Crystal, Functional, Remark, Density [g/cm³]
amorphous Hf75Si14Zr11 oxynitride with 50% N, ML-r²SCAN+rVV10, a learned potential made the glass, 8.73
As₂₅Ge₁₅Se₆₀ glass, ML-r²SCAN+rVV10, a learned potential made the glass, 4.27
Ge₂₀S₃₆Se₄₄ glass, ML-r²SCAN+rVV10, a learned potential made the glass, 3.41
amorphous Zr46Zn43Co11, ML-r²SCAN, a learned potential made the glass, 7.18
Al₀.₅₇Hf₀.₂₈Zr₀.₁₅O₁.₇₁₅ glass, ML-r²SCAN+rVV10, a learned potential made the glass, 5.69
Nb₀.₃₄Ti₀.₂₅La₀.₂₁Ge₀.₂O₂.₀₆₅ glass, ML-r²SCAN+rVV10, a learned potential made the glass, 4.79
amorphous Ge18Si44S38, ML-r²SCAN+rVV10, a learned potential made the glass, 2.74
S₅₆Sb₃₆W₈ glass, ML-r²SCAN+rVV10, a learned potential made the glass, 4.35